Surrogate-model predictions for real and hypothetical materials (not calculations).

ML-r²SCAN gives As4 Be1 Ca1 Si2 [I-4] a mean lattice thermal conductivity with one isotope of each element at 300 K by the Boltzmann equation in r2SCAN of 2.85 W/(m K).